Estimates for ideal, clean interfaces

[ML-r2SCAN+rVV10] Cmcm ZrGe2(010) on F-43m BeS(100) (remark: this method failed a lab check: work of separation): work of separation = 1.35 J m⁻²